Machine-learning estimates, not calculations

- monoclinic ZrO2, substitutional Sn on the Zr sublattice beside substitutional Sn on the Zr sublattice: ML-HSE06 (remark: shallow levels aren't counted) thermodynamic 0/-2 level above the valence band 4.15 eV
- 3C-SiC, Be_Si-Te_C pair: surrogate HSE06 (remark: shallow levels aren't counted) transition level for +1/0 relative to the VBM 0.35 eV
- monoclinic HfO2, nearest-neighbour pair of the La_Hf substitutional defect and the Na_Hf substitutional defect: ML-HSE06 binding energy (positive if they attract) (between neutral defects) 0.99 eV
- anatase TiO2, nearest-neighbor pair of W on the Ti site and substitutional Se on the O sublattice: estimated HSE06 binding energy associated with Se_O(+4) + W_Ti(+2) → Se_O–W_Ti(+6) -0.76 eV
- α-Al2O3, Ge at an Al site paired with a Ni_i interstitial: ML-estimated HSE06 neutral-state association energy 1.04 eV
- BN (F-43m), K interstitial beside a missing N atom: surrogate HSE06 fixed-charge binding energy for v_N(-1) + K_i(+1) → v_N–K_i(0) 3.18 eV
- wurtzite GaN, Br on N's site next to F on N's site: ML-estimated HSE06 pair binding energy for a Fermi level at the valence band's top -1.42 eV
- c-BAs, C on As's site next to Mg on B's site: ML-estimated HSE06 (remark: shallow levels aren't counted) -1/-2 level, VBM-referenced 0.47 eV
- α-quartz SiO2, H_i interstitial beside phosphorus in place of one silicon atom: estimated HSE06 (remark: shallow levels aren't counted) 0/-2 level relative to the VBM 7.21 eV
- InGaZnO4 (P2/m), first-neighbour pair formed by Li substituting for Ga and Zr occupying one Ga site, an ordered alloy: estimated HSE06 equilibrium binding energy at the conduction band's bottom 1.04 eV
- diamond cubic Si (Fd-3m), complex of the Al_Si substitutional defect and a single Cl interstitial at nearest-neighbour separation: estimated HSE06 binding energy (positive if they attract) (Al_Si(-1) + Cl_i(+1) → Al_Si–Cl_i(0)) 1 eV
- hexagonal GeO2, S substituting for O beside substitutional S on the O sublattice: estimated HSE06 (remark: shallow levels aren't counted) position of the +1/0 level above the VBM 2.26 eV
- c-In2O3, Be on In's site next to interstitial O: ML-estimated HSE06 (remark: shallow levels aren't counted) ε(0/-1) referenced to the valence band edge 1.77 eV
- C (Fd-3m), Si_C-Na_i pair: ML-predicted HSE06 charge-conserving binding energy for Si_C(0) + Na_i(+1) → Si_C–Na_i(+1) -0.18 eV
- bixbyite Sc2O3, La_Sc-Se_O complex: ML-HSE06 (remark: shallow levels aren't counted) +4/+2 ionization level above the VBM 0.71 eV
- wurtzite AlN, As on N's site next to Hf on Al's site: surrogate HSE06 binding energy (positive if they attract) (between neutral defects) 0.42 eV